Values estimated by a neural network for possibly hypothetical materials (not calculations).

Compound & Method & Remark & Work per unit area to separate the interface into two free surfaces [J/m²] \\
\hline
Fm-3m NaBr(110) on R-3m B(01-12), fit 2 & ML-r²SCAN+rVV10 & this method failed a lab check & 0.76 \\
rhombohedral LaAlO$_3$(10$\bar{1}$4) on top of low-BaSi$_2$O$_5$(100) & ML-r²SCAN+rVV10 & this method failed a lab check & 0.58 \\
chalcopyrite CuAlTe$_2$(110) on top of tetragonal AlInP$_2$(100) [zincblende (110)] & ML-r²SCAN+rVV10 & this method failed a lab check & 1.52 \\
monoclinic AlNbO$_4$(001) on top of tetragonal V$_3$B$_2$(201) & ML-r²SCAN+rVV10 & this method failed a lab check & 1.98 \\
hexagonal Na$_3$P(0001) on top of monoclinic LuNbO$_4$(010) & ML-r²SCAN+rVV10 & this method failed a lab check & 0.46 \\
CuAu-I-type MnPt(110) on top of rhombohedral SrNiF$_6$(11$\bar{2}$0) & ML-r²SCAN+rVV10 & this method failed a lab check & 2.45 \\
I4/mmm In(001) on P-3m1 La2O2Se(0001) & ML-r²SCAN+rVV10 & this method failed a lab check & 0.57 \\
cubic RuAl(100) on top of rhombohedral GeSb$_2$Te$_4$(0001) & ML-r²SCAN+rVV10 & this method failed a lab check & 3.27 \\